Machine-learned estimates follow: all values approximate what the named method would give, and none is a calculation or measurement. Some random noise has been added.

The ML-r2SCAN functional places the impurity-modified work of separation for rock salt-type TiC(110) covered first with 1.4e15 atoms/cm² of C and then with Re(0001) (remark: not checked against measurements) at 4.3 J/m².
According to ML-r2SCAN, the relaxed separation work (lower of the values for leaving the impurity on the film or on the substrate) for the Au(111)-on-Nb-ended aluminium diboride-type NbB2(0001) interface carrying F at 11.0 atoms per nm² (remark: not checked against measurements) equals 0.2 J/m².
Modelling Sb(0001) bonded to SrF2(111) (fluorite structure) with Si at 5.4 atoms per nm² in between (remark: not checked against measurements) with ML-r2SCAN, one finds that the relaxed work of separation is 0.4 J/m2.
The table lists the ML-r2SCAN+rVV10 interfacial work of separation for Cu(111) deposited over F at 0.14 monolayer coverage on trigonal boria-type B2O3(01-11) (remark: this method failed a lab check: a work of adhesion's change between two substrates) as 0.4 J/m².
System: Al3Sc(111) on TiSi2(111) (C49 structure) with N impurities at 1.1e15 cm⁻² trapped beneath the film (remark: not checked against measurements); functional: ML-r2SCAN; relaxed work of separation (impurity left on the energetically preferred surface): 1.19 J/m2.
Entry for Pd(001) on Sr-ended orthorhombic perovskite-type SrHfO3(101) with Cl impurities at 7.5e14 cm⁻² where the two meet (remark: this method failed a lab check: a work of adhesion's change between two substrates): ML-r2SCAN+rVV10 relaxed separation energy per unit area = 1.1 J/m².
For Pt3Sn(111) on rhombohedral trifluoride-type AlF3(01-12) with H at an areal density of 6.9 nm^-2 between them (remark: not checked against measurements), we find the ML-r2SCAN interfacial work of separation (both surfaces relaxed, impurity retained by the one that binds it more strongly) to be 0.1 J/m².
